Surrogate-model predictions for possibly hypothetical materials (not simulated directly):

formula, symmetry, case, theory, E_f (close antisite pair) [eV]
Ti2GeO2, C2/m, "Ge/Ti site exchange, charge: 0", ML-r²SCAN, 4.01